ordered Zn0.5Cd0.5S0.5Se0.5 (R3m) by ML-r²SCAN+rVV10 shifted to the HSE06 gap → real part of the refractive index at 589 nm with the electric field perpendicular to c 2.58
HfCr2CdS6 (R3) by ML-r²SCAN shifted to the HSE06 gap → real part of the refractive index at 589 nm with the electric field perpendicular to c 3.67
HgBa(SCN)4 (I-4) by ML-r²SCAN shifted to the HSE06 gap → real part of the refractive index at 589 nm with the electric field perpendicular to c 2.08
PbRb2Se3O12 (R-3m) by ML-r²SCAN shifted to the HSE06 gap → real part of the refractive index at 589 nm with the electric field perpendicular to c 1.77